Machine-learning estimates, not calculations

Compound & Method & Remark & Result \\
\hline
AgCuS (100) with a Li$_{3}$Sb (111) overlayer & ML-predicted r2SCAN+rVV10 & - & work of separation per unit area 0.83 J m⁻² \\
rubidium hexachloroplatinate (111) [Fm$\bar{3}$m] with a RbHoO$_{2}$ (0001) [R$\bar{3}$m] overlayer & ML-predicted r2SCAN+rVV10 & - & work of separation per unit area 0.47 J m⁻² \\
Au (100) with a PrHg (100) overlayer & ML-predicted r2SCAN+rVV10 & - & work of separation per unit area 2.97 J m⁻² \\
TlF$_{3}$ (010) with a TiC (100) overlayer & ML-predicted r2SCAN+rVV10 & this method failed a lab check: work of separation & work of separation per unit area 2.51 J m⁻² \\
KCl (110) with a CuInS$_{2}$ (110) overlayer & ML-predicted r2SCAN+rVV10 & - & work of separation per unit area 0.44 J m⁻² \\
P6/mmm NdGa2(0001) on P4/mmm PdHg(110) & ML-predicted r2SCAN+rVV10 & - & work of separation per unit area 2.5 J m⁻² \\
BaCu$_{2}$O$_{2}$ (001) with a ZnSnP$_{2}$ (100) overlayer & ML-predicted r2SCAN+rVV10 & - & work of separation per unit area 0.8 J m⁻² \\
Fm-3m Ca(100) on I4/mcm Nb5Ge3(110) & ML-predicted r2SCAN+rVV10 & - & work of separation per unit area 2.18 J m⁻² \\
Ag (001) coating on CaMoO$_{4}$ (001) & ML-predicted r2SCAN+rVV10 & this method failed a lab check: a work of adhesion's change between two substrates & interface separation energy 0.54 J m⁻² \\
TaRuSb (110) with a Mo$_{2}$N (001) overlayer & ML-predicted r2SCAN+rVV10 & this method failed a lab check: work of separation & work of separation per unit area 3.1 J m⁻² \\
P-31c Ti3O(10-11) on P-62m SrAs(10-10) & ML-predicted r2SCAN+rVV10 & this method failed a lab check: work of separation & work of separation per unit area 2.33 J m⁻² \\
P4/mmm MnPt(001) on R-3m TlErS2(0001) & ML-predicted r2SCAN+rVV10 & this method failed a lab check: work of separation & work of separation per unit area 0.94 J m⁻² \\
ZrRh$_{3}$ (100) with a LaCuO$_{3}$ (01$\bar{1}$2) overlayer & ML-predicted r2SCAN+rVV10 & - & work of separation per unit area 6.02 J m⁻² \\
Pnma PdSi(111) on P-3m1 Nd2O3(0001) & ML-predicted r2SCAN+rVV10 & this method failed a lab check: work of separation & work of separation per unit area 1.25 J m⁻² \\
Cmce Ga(001) on Pnma Ni2Si(100) & ML-predicted r2SCAN+rVV10 & - & work of separation per unit area 2.8 J m⁻² \\
TiIr$_{3}$ (100) with a WP$_{2}$ (111) overlayer & ML-predicted r2SCAN+rVV10 & - & work of separation per unit area 4.07 J m⁻² \\